Machine-learning estimates, not calculations

With surrogate DFT-HSE06, we obtain for As on Si's site next to Zn on Si's site in 4H-SiC in P63mc a complex binding energy for neutral pair from neutral constituents (> 0 is attractive) of 3.24 eV.

With ML-DFT-HSE06, we obtain for a defect pair of a Ga-for-Sn substitution and a Li interstitial defect in rutile SnO2 in No. 136 a complex binding energy for neutral pair from neutral constituents (> 0 is attractive) of 2.88 eV.

Calculations on Ba on In's site next to interstitial Cl in bixbyite In2O3 in Ia-3 with ML-estimated DFT-HSE06 yield a complex binding energy for E_F at the CBM (> 0 is attractive) of 0.73 eV.

Calculations on a defect pair of an Ag-for-Hf substitution and a S-for-O substitution in monoclinic HfO2 with ML-predicted DFT-HSE06 yield a complex binding energy for Ag_Hf^- + S_O^2+ ⇌ (Ag_Hf-S_O)^+ (> 0 is attractive) of 3.91 eV.

Calculations on a defect pair of a Ba-for-Zr substitution and a N interstitial defect in monoclinic ZrO2 with ML-predicted DFT-HSE06 yield a complex binding energy for Ba_Zr^2- + N_i^+ ⇌ (Ba_Zr-N_i)^- (> 0 is attractive) of 1.24 eV.

With ML-predicted DFT-HSE06, we obtain for Lu on Ge's site next to a vacancy of Ge in zinc-blende SiGe in F-43m (an ordered alloy) a complex binding energy for E_F at the CBM (> 0 is attractive) of 0.6 eV.

Calculations on a defect pair of a Mg-for-Ti substitution and a Nb-for-Ti substitution in anatase TiO2 with estimated DFT-HSE06 yield a complex binding energy for Mg_Ti^+ + Nb_Ti^+ ⇌ (Mg_Ti-Nb_Ti)^2+ (> 0 is attractive) of 0.05 eV.

With ML-DFT-HSE06, we obtain for a defect pair of an Y-for-Ga substitution and an Y-for-Ga substitution in GaSb a complex binding energy for E_F at midgap (> 0 is attractive) of -0.09 eV.

With ML-estimated DFT-HSE06, we obtain for Br on N's site next to interstitial Na in wurtzite GaN in P63mc a complex binding energy for neutral pair from neutral constituents (> 0 is attractive) of 0.18 eV.

With ML-DFT-HSE06, we obtain for a defect pair of substitutional S and a Na interstitial defect in Si a complex binding energy for S_Si^0 + Na_i^+ ⇌ (S_Si-Na_i)^+ (> 0 is attractive) of 0.68 eV.

With surrogate DFT-HSE06, we obtain for As on Si's site next to interstitial Cu in α-quartz SiO2 in P3221 a complex binding energy for As_Si^0 + Cu_i^+ ⇌ (As_Si-Cu_i)^+ (> 0 is attractive) of 0.97 eV.

Calculations on a defect pair of a Fe interstitial defect and an O interstitial defect in AlN with surrogate DFT-HSE06 yield a complex binding energy for neutral pair from neutral constituents (> 0 is attractive) of 1.86 eV.

Calculations on a defect pair of a Cl-for-O substitution and a Sr-for-Ge substitution in rutile GeO2 in No. 136 with ML-estimated DFT-HSE06 yield a complex binding energy for Cl_O^+ + Sr_Ge^- ⇌ (Cl_O-Sr_Ge)^0 (> 0 is attractive) of 1.02 eV.

With surrogate DFT-HSE06, we obtain for a defect pair of a Mg-for-Hf substitution and a Cr interstitial defect in monoclinic HfZrO4 in No. 7 (ordered arrangement of the alloy atoms) a complex binding energy for Mg_Hf^0 + Cr_i^4+ ⇌ (Mg_Hf-Cr_i)^4+ (> 0 is attractive) of 2.42 eV.

With surrogate DFT-HSE06, we obtain for a defect pair of a Co interstitial defect and a Li interstitial defect in Ge a complex binding energy for E_F at the VBM (> 0 is attractive) of -0.18 eV.

With surrogate DFT-HSE06, we obtain for a defect pair of a Si-for-Ga substitution and a Li interstitial defect in GaAs a complex binding energy for Si_Ga^+ + Li_i^+ + 2 e⁻ ⇌ (Si_Ga-Li_i)^0 (> 0 is attractive) of -0.13 eV.